Compound & Space group & Functional & ħω_p [eV] \\
\hline
monoclinic Sr₃Ag₈Zn₃ & C2/m, monoclinic & ML-r²SCAN & 4.3 \\
rhombohedral Y₂CrFe & R3m, rhombohedral & ML-r²SCAN & 2.0 \\
Sc8Ni2Pt & C2/m & ML-r²SCAN & 1.7 \\
hexagonal Hf₃AlN₂ & P6₃/mmc, hexagonal & ML-r²SCAN & 3.0 \\